Calculated results with some random noise added

Zr_int [+2] in GeO2 (α-quartz) was studied in approximate HSE06 (remark: At the highest saddle the closed shell isn't the lowest electronic state), where its migration barrier (along [0 0 1]) equals 2.62 eV.
Within approximate r2SCAN, Br atom at an interstitial site [+1] in zinc-blende AlAs is found to have a long-range migration barrier (in all three dimensions) of 1.63 eV.